W and V on each other's sites in TaV6W5 [Immm] (charge: 0) was studied in ML-DFT (r2SCAN), where its antisite pair formation energy (nearby sites) equals -0.04 eV.
Within ML-r²SCAN+rVV10, the PtSb(10-11)/VN(100) interface (remark: this method failed a lab check) is found to have a work of interfacial separation of 1.53 J m⁻².